Provenance: each value below was estimated by a machine-learned model emulating the named method, and none was calculated or measured. Some random noise has been added.

Modelling one F atom in an interstitial position immediately neighbouring Ta on the Si sublattice in silicon with ML-HSE06, one finds that the defect binding energy (pair and separate parts all uncharged, positive means bound) is 2.5 eV.
With ML-HSE06, the interstitial binding energy (relative to the existing neutral cluster and a distant neutral interstitial, positive if bound) for a monovacancy with three S substituted in its first shell in Ge (Fd-3m) after capturing Ag at an interstitial site is about 2.5 eV.
Note that the ML-HSE06 pair binding energy for a pair of adjacent defects in SiGe (F-43m) comprising substitutional In on the Si site and a single W atom replacing Si (remark: all defects neutral) is 0.4 eV.
In the case of Cu at an interstitial site added to the vacancy-centred BiV cluster in Ge (Fd-3m), the interstitial detachment energy (cost of moving the added interstitial far from the cluster, all species neutral) from ML-HSE06 is about 2.74 eV.
We report the ML-HSE06 neutral binding energy (referenced to the two isolated neutral defects, positive if pairing is favoured) for the 1NN complex of an interstitial B atom with the Al_i defect in germanium as 2.06 eV.
Method: ML-HSE06; property: total association energy (energy released when the vacancy and all dopants come together, all species neutral); structure: a complex of one vacancy and three S and one Mg on adjoining lattice sites in germanium; value: 7.8 eV.
What does ML-HSE06 give for the neutral-pair binding energy of substitutional Ru on the Ge site paired with a single Br atom replacing Ge at nearest-neighbour distance in SiGe, ordered as zinc blende (the real alloy is random)? about 1.8 eV.
The entry for a single Se atom replacing Ge directly beside the Mn_i defect in SiGe, ordered as zinc blende (the real alloy is random) records the ML-HSE06 neutral-pair binding energy (positive when the pair is more stable than its separate neutral parts) as 0.9 eV.
